Surrogate-model predictions

## theta-Al2O3, C replacing Al adjacent to Sr replacing Al
estimated HSE06 results
binding energy (C_{Al}⁺¹ + Sr_{Al}⁺¹ ⇌ (C_{Al}-Sr_{Al})⁺², energy released on pairing): 1 eV

## monoclinic HfO2, C replacing O adjacent to Mo replacing Hf
ML-estimated HSE06 results
binding energy (C_{O}⁺⁶ + Mo_{Hf}⁺² ⇌ (C_{O}-Mo_{Hf})⁺⁸, energy released on pairing): -2.59 eV

## 4H-SiC, Sb replacing C adjacent to interstitial N
ML-predicted HSE06 results
binding energy (Sb_{C}⁺¹ + N_{i}⁺¹ ⇌ (Sb_{C}-N_{i})⁺², energy released on pairing): -0.4 eV